Machine-learning estimates, not calculations

The N_O-K_Hf complex in baddeleyite-type HfO2 was studied in surrogate HSE06 (remark: shallow levels aren't counted), where its ε(0/+1) − Ev equals 1.98 eV.